Surrogate-model predictions

Fe(100) covered by Pt2Te3(0001) by estimated r2SCAN+rVV10 => interfacial work of separation 1.72 J m⁻²
MoSi2(101) covered by La2BiO2(101) by estimated r2SCAN+rVV10 => interfacial work of separation 1.54 J m⁻²
BeTe(100) covered by TaN(10-10) [P-6m2] by estimated r2SCAN+rVV10 (remark: this method failed a lab check: work of separation) => interfacial work of separation 1.26 J m⁻²
Cu3NbSe4(110) covered by W5Si3(110) by estimated r2SCAN+rVV10 (remark: this method failed a lab check: work of separation) => interfacial work of separation 1.9 J m⁻²